Estimates, from a fitted model

For each compound: ML-estimated energy gap [eV]; ML-estimated Hill shear modulus [GPa]; ML-estimated atomic volume [Å³]
P-3m1 CaMg1.5Zn0.5N2 = 2.84, 75, 13.10
Na4SeCl2O4 = 4.86, 14, 17.40
NaMnI3 = 3.56, 7.3, 35.2
Mg3Ga1.7Sb0.3Se6 = 2.30, 19, 24.9
K2La2P2Se9 = 2.38, 12, 29.0
Ba3La5IO14 = 3.61, 45, 16.91
Zn0.98Pt0.02S = 3.47, 32, 19.81
SmInS3 = 1.65, 31, 22.0
Cs2SnI4.8Cl1.2 = 1.55, 5.0, 41.8
CsSmMgSe3 = 2.73, 15, 31.6
Li0.85Ag0.15B3 = 1.74, 120, 8.53
Sr2Ni0.82Zn0.18TeO6 = 3.87, 51, 12.36
FeBr0.2I1.8 = 4.18, 9, 32.4
P6_3mc Hg3As0.97P0.03Se4I = 2.12, 12, 28.6
LiAlI4 = 4.61, 6.0, 37.8
BaZrS1.3Se1.7 = 1.47, 31, 26.6